Estimates, from a fitted model

For each compound: ML-estimated mean atomic volume [Å³]; ML-estimated highest phonon frequency [cm⁻¹]; ML-estimated formation energy [eV/atom]; ML-estimated thermal conductivity [W/m·K]
HgN3Se4Cl3, 24 1131 0.02 0.92
Hf0.04Sn0.96O2, 11.9 789 -2.06 56
SmMnSe2FO6, 14.3 834 -2.07 1.25
Sr2GdIr0.04Ru0.96O6 (space group P2_1/c, monoclinic), 13.9 753 -2.71 2.20
CsCe5C2Cl10 (space group P21/c), 27 520 -2.29 0.89
Dy5Mg5Ru12Co4Ge6, 16.4 353 -0.42 12.5
K2CuBr2Cl2, 29 323 -1.54 1.03
Yb6Si23, 17.8 427 -0.31 16.8
ReH24I2O8Cl6, 13.3 2999 -0.87 1.05
Na2Cu3As4O12, 12.8 914 -1.39 2.49
Cl2InK3O8, 16.4 966 -1.08 1.11
CaCe6H10CO17, 11.4 2503 -2.52 1.97
Cu2Ge3, 16.0 250 0.00 36.1
Ce3Ni5, 17.4 251 -0.39 3.68
SrB6H6N4, 10.4 3137 -0.74 3.84
Sm3LiSb5, 26 235 -1.03 8.8
W0.1Te0.9O2, 14.5 860 -1.24 1.68
CeBTe3, 29 656 -0.81 1.12
KNiS2, 23 430 -0.79 2.87
NaGeN, 14.8 646 -0.30 6.5
SrH6C6Cl2O2, 12.4 3328 -0.63 1.43
Sb2MoH6S2NO (space group P2_1/c, monoclinic), 14.7 2378 -0.39 1.35
potassium tetrachloromanganate(II), 28 252 -2.00 1.32
RbF5, 17.1 754 -1.10 0.95
NiSb2F8, 14.8 601 -2.29 1.07
K2NaSc0.99Mn0.01F6, 15.2 525 -3.59 2.40
Ba2YbNbWO9, 14.4 904 -3.17 1.49
Tm4Mn4Ge7, 17.8 273 -0.62 3.02
Al4HBr6, 28 1186 -0.99 1.50
LaTlGeTe4, 34 219 -0.77 0.446
LiSH12N4 (space group P-1, triclinic), 9.1 3436 -0.37 1.71
BaTe9H3N2Cl4F2 (space group P-1, triclinic), 25 1457 -0.67 0.62